Learned estimates of DFT results for materials that may not exist (not calculations)

an ML model of a dielectric-dependent hybrid+SOC predicts that the β-Al0.5Ga1.5O3/β-Al0.5In0.25Ga1.25O3 interface on a (010) β-Al1.25Ga0.75O3 substrate (remark: this method failed a lab check) has a valence-band offset (β-Al0.5Ga1.5O3 minus β-Al0.5In0.25Ga1.25O3) of -0.08 eV.
ML-r2SCAN meta-GGA predicts that the (010) facet of nickel palladium aluminum silicide (NiPd2Al2Si) [P212121] has a γ_surf of 1.51 J/m².